Machine-learning estimates (not calculations)

We ran ML-DFT-r2SCAN on Sc2Be3Fe (Cmcm) and found that its elastic constant C66 is 65.7 GPa.
We ran ML-r2SCAN+rVV10 on CeNaRbS3 (P21/m, #11) and found that its m*_DOS,h is 7.5 mₑ.
When Ga9NiV2 (P4/mmm, #123) is calculated with ML-DFT-r2SCAN, the energy of the lowest-lying plasmon is 15.7 eV.
When amorphous zinc tin boron oxide (Zn0.68Sn0.19B0.13O1.255) is calculated with ML-r2SCAN with HSE06's shift (remark: a learned potential made the glass; this method failed a lab check), the index of refraction at 633 nm is 1.978.
When amorphous (Ge0.54Si0.35Hf0.11)O2 is calculated with ML-r2SCAN+rVV10 (remark: a learned potential made the glass), the ⟨CN_cation⟩ is 4.19.
We ran ML-r2SCAN+rVV10 on Y3SbS (Pnma, #62) and found that its resistivity × MFP, worst axis is 79 ×10⁻¹⁶ Ω m².
When VW5Nb6 (Immm, #71) is calculated with ML-DFT-r2SCAN, the largest sphere-integrated spin magnetisation is 1.62 μ_B.
When Co4Al2Ta2YB4 (Fdd2, #43) is calculated with ML-DFT-r2SCAN, the smallest principal plasma frequency is 1.77 eV.